Estimates, from a fitted model

Working with CeFe2Si2? Remember its ML-estimated elastic constant c33 is 196 GPa.

One useful number: B2Ir has an ML-estimated C33 of 791 GPa.